These notes report only estimates from a machine-learned model of what the named methods would give, not calculations or measurements. Some random noise has been added.

Method: ML-predicted r²SCAN; property: interface segregation energy; structure: the Hf (hcp)/Ge (110) interface with the Be-on-Ge substitution (remark: an idealized interface); value: -1.0 eV.
The value we adopt for the ML-predicted r²SCAN dopant segregation energy (best interface site relative to the semiconductor interior, negative if the interface is preferred) of a substitutional Sb atom at the junction of Os (hcp) and Si (110) (remark: an idealized interface) is -0.7 eV.
According to ML-predicted HSE, the binding energy (positive if they attract) (between neutral defects) for the H(O)–Zn(Si) pair in zircon-type ZrSiO4 equals 2.80 eV.
For an extra Ti atom between lattice sites trapped by the BeV complex in Ge (remark: all defects neutral), the interstitial trapping energy expected from ML-predicted HSE is 3.0 eV.
